Estimated by a model fitted to DFT

formula	space group	case	method	remark	result
monoclinic HfO2	P21/c	In on Hf's site next to La on Hf's site	ML-HSE	-	pair binding energy for E_F at midgap (isolated defects minus complex) -0.06 eV
4H-SiC	P63mc	Pt on Si's site next to interstitial F	ML-HSE	shallow levels aren't counted	(-1/0) level relative to the valence band maximum 1.25 eV
tetragonal ZrO2	-	C interstitial migration, q=+4	ML-estimated HSE	-	migration barrier 1.48 eV
θ-Al2O3	C2/m	Mg on Al's site next to interstitial Li	ML-predicted HSE	-	pair binding energy for Mg(Al)′ + Li(i)^• → (Mg(Al)–Li(i))^× (isolated defects minus complex) 0.75 eV
monoclinic Ga2O3	-	Cu–vacancy defect pair (Cu(Ga)–V(Ga))	ML-estimated HSE	-	pair binding energy for Cu(Ga)^• + V(Ga)^• → (Cu(Ga)–V(Ga))^•• (isolated defects minus complex) 0.76 eV